Surrogate-model predictions for possibly hypothetical materials:

W (110)/Ti-terminated tetragonal perovskite-structured PbTiO3 (100) interface; ML-r2SCAN+rVV10 with HSE06 band edges; electron barrier 0.41 eV
Ru(0001) on Li2O(110) (antifluorite structure); ML-r2SCAN+rVV10 with HSE06 band edges; electron barrier 3.61 eV
Ir (001)/orthorhombic perovskite-structured CaTiO3 (100) interface; ML-r2SCAN+rVV10 with HSE06 band edges; electron barrier 0.52 eV
Pt3Sn(111) on YAlO3(100) (orthorhombic perovskite structure); ML-r2SCAN+rVV10 with HSE06 band edges; electron barrier 3.87 eV
AgMg (110)/B-type pentoxide-structured Nb2O5 (100) interface; ML-r2SCAN+rVV10 with HSE06 band edges; electron barrier 0.35 eV
Ag (111)/rock salt-structured KBr (001) interface; ML-r2SCAN+rVV10 with HSE06 band edges; electron barrier 2.42 eV
Pt3Sn (111)/rutile-structured MgF2 (110) interface; ML-r2SCAN+rVV10 with HSE06 band edges; electron barrier 3.29 eV
Ca (001)/Zr-terminated orthorhombic perovskite-structured SrZrO3 (101) interface; ML-r2SCAN+rVV10 with HSE06 band edges; electron barrier 0.37 eV
Cd(0001) on GeO2(101) (rutile structure); ML-r2SCAN+rVV10 with HSE06 band edges; electron barrier 0.37 eV
CuZn(110) on Ca-ended CaSnO3(010) (orthorhombic perovskite structure); ML-r2SCAN+rVV10 with HSE06 band edges; electron barrier 0.76 eV
Pt (111)/wurtzite-structured BeO (10−10) interface; ML-r2SCAN+rVV10 with HSE06 band edges; electron barrier 6.16 eV
Cu3Au (111)/HfO2 (−111) (baddeleyite type) interface; ML-r2SCAN+rVV10 with HSE06 band edges; electron barrier 2.10 eV
NiAl (110)/fluorite-structured CeO2 (110) interface; ML-r2SCAN+rVV10 with HSE06 band edges; electron barrier 0.72 eV
Ti (0001)/TiO2 (100) (rutile type) interface; ML-r2SCAN+rVV10 with HSE06 band edges; electron barrier 0.32 eV
Na (110)/rock salt-structured CaO (001) interface; ML-r2SCAN+rVV10 with HSE06 band edges; electron barrier 1.86 eV
V (110)/zabuyelite-structured Li2CO3 (001) interface; ML-r2SCAN+rVV10 with HSE06 band edges; electron barrier 2.58 eV
Ag (001)/scheelite-structured BaWO4 (001) interface; ML-r2SCAN+rVV10 with HSE06 band edges; electron barrier 1.94 eV
Co (0001)/Ca-terminated orthorhombic perovskite-structured CaZrO3 (010) interface; ML-r2SCAN+rVV10 with HSE06 band edges; electron barrier 1.93 eV
K(110) on In2O3(11−20) (corundum structure); ML-r2SCAN+rVV10 with HSE06 band edges; electron barrier -0.74 eV
Co(0001) on Li2SiO3(100) (lithium metasilicate structure); ML-r2SCAN+rVV10 with HSE06 band edges; electron barrier 3.41 eV
Au (111)/wolframite-structured ZnWO4 (010) interface; ML-r2SCAN+rVV10 with HSE06 band edges; electron barrier 1.33 eV
In (101)/rock salt-structured LiF (001) interface; ML-r2SCAN+rVV10 with HSE06 band edges; electron barrier 5.87 eV
Bi (0001)/lithiophosphate-structured Li3PO4 (110) interface; ML-r2SCAN+rVV10 with HSE06 band edges; electron barrier 5.10 eV
Sn (100)/pseudobrookite-structured Ta3N5 (110) interface; ML-r2SCAN+rVV10 with HSE06 band edges; electron barrier 0.25 eV
Pb (001)/wurtzite-structured BeO (10−10) interface; ML-r2SCAN+rVV10 with HSE06 band edges; electron barrier 5.03 eV
TiN (001)/Si3N4 (0001) (α-silicon nitride type) interface; ML-r2SCAN+rVV10 with HSE06 band edges; electron barrier 3.60 eV
Cd (0001)/HfO2 (001) (baddeleyite type) interface; ML-r2SCAN+rVV10 with HSE06 band edges; electron barrier 1.31 eV
Pt3Sn (111)/baryte-structured BaSO4 (100) interface; ML-r2SCAN+rVV10 with HSE06 band edges; electron barrier 3.90 eV
Cu (111)/Sn-terminated orthorhombic perovskite-structured CaSnO3 (010) interface; ML-r2SCAN+rVV10 with HSE06 band edges; electron barrier 1.44 eV
Nb (110)/C (111) (diamond type) interface; ML-r2SCAN+rVV10 with HSE06 band edges; electron barrier 4.03 eV
Pt3Sn (111)/orthorhombic perovskite-structured LaInO3 (010) interface; ML-r2SCAN+rVV10 with HSE06 band edges; electron barrier 2.39 eV
Sc (0001)/B-type pentoxide-structured Ta2O5 (110) interface; ML-r2SCAN+rVV10 with HSE06 band edges; electron barrier 0.54 eV